# ML estimates (not calculations)

With ML-r2SCAN+U+rVV10, we obtain for sodium manganese nitride (Na2Mn2N7) (C2/m) a maximum spin moment within an atomic sphere of 2.6 μ_B.
Calculations on intermetallic Ba2CuAu2 (C2/m) with ML-r2SCAN yield a maximum spin moment within an atomic sphere of 0.1 μ_B.
With ML-r2SCAN, we obtain for Zr5Mn4Rh (P4/mmm) a maximum spin moment within an atomic sphere of 3.7 μ_B.
With ML-r2SCAN+U, we obtain for SrCa3Ni4Pd3Pt9O32 (R-3m) a maximum spin moment within an atomic sphere of 1.7 μ_B.